Learned estimates of DFT results for known or invented materials (not simulated directly).

Calculations on amorphous As₂₉Al₅₀Te₂₁ with ML-r2SCAN+rVV10 (remark: a learned potential made the glass) yield a formation energy of -0.33 eV/atom.